Estimates, from a fitted model

Columns: ML-estimated average atomic volume [Å³ per atom]; ML-estimated highest phonon frequency [cm-1]; ML-estimated formation enthalpy per atom [eV per atom]
monoclinic SrCo(SiO3)2 (No. 15), 11.78, 1100, -2.90
SrGe(AsO4)2, 13.09, 960, -1.99
TmVS4, 21.4, 470, -1.40
Sr3GeSe5, 28.2, 280, -1.63
Cu3.96Ag0.04ClO6F, 13.14, 990, -0.66
Ce(NiP)2, 14.92, 380, -1.05
Au3Cd20, 20.5, 140, -0.07
SrAs3, 25.1, 260, -0.63
Ca2VGaO6, 11.06, 810, -2.86
Li6CrO6, 9.95, 830, -2.12
LiTaS2, 15.42, 440, -1.43
LiIO2F2, 13.74, 780, -1.52
Te6O2NBrF4, 22.1, 870, -0.99
LiAlBr4, 30.0, 460, -1.54
HfCo3, 12.90, 240, -0.31
SrW0.94Mo0.06O4, 14.48, 930, -2.78
tetragonal B3S (No. 139), 10.72, 1200, -0.33
Ba3Mo3IrO12F3, 15.15, 1000, -2.57
LiZr2As3O12, 14.50, 1000, -2.35
MgTl3Br4O3N, 25.1, 1100, -1.04
RbBiH5C5NO2, 12.90, 3100, -0.39
NaSbP2Se6, 26.1, 450, -0.39
La9Sb16Cl3, 29.3, 210, -1.27
Cs2HfCr3O12, 18.22, 980, -2.22
Nd4V5Si4Cl22, 23.9, 440, -1.89
K3.92Cs0.08Ge2Au7, 26.1, 220, -0.33
Co2PtC8Cl2O8, 18.60, 2000, -0.73
LaAl5Pt3, 17.72, 350, -0.98
RbBaF3, 22.0, 290, -3.64
Nd2O36W9Zr3, 16.08, 1000, -2.66
P63/mmc KAl11O17, 10.58, 940, -3.40
Al0.04Sn0.96, 28.0, 190, -0.04